Estimates, from a fitted model

# ML-estimated bandgap [eV]; ML-estimated heat of formation [eV/atom]
PdSb1.98V0.02O6: 1.6, -1.37
AgEuOs2O6 (Pnma, #62): 0.8, -1.55
Ca0.9Sr0.1O: 6.5, -3.27
Pd0.8Pt0.2Cl2: 1.6, -0.62
ordered Ta1.5Nb0.5S3: 0.42, -1.25
PdPr2O3F2: 1.7, -3.19
HoIn0.15Fe0.85O3: 2.2, -2.83
SiAg6WSe8: 1.4, -0.28
CrEu0.06O3Sm0.94: 3.0, -3.18
CdIn2Se1.11Te2.89: 1.3, -0.50
YLiRb2Cl6: 7.2, -2.46
RbTeAg2Se6: 1.6, -0.29
Tl3Tm2SbSe6: 1.1, -1.07
SrCuS2: 1.4, -1.28
InBTa2O8: 4.4, -2.80
Sn0.96Ge0.04Se (Pnma, #62): 0.9, -0.44
potassium triiodide (KI3): 1.7, -0.84
Nb3Ba2CsTe10: 0.44, -0.91
Ga2Na2GeSe6: 2.6, -0.83
Bi1.79Sb0.21Te2S: 0.27, -0.21
InAlTeO6: 4.0, -2.06
Ca0.95Ba0.05AgSb: 0.65, -0.73
CeOBiSe2: 0.40, -1.80
KSbSe0.02S1.98: 1.8, -0.80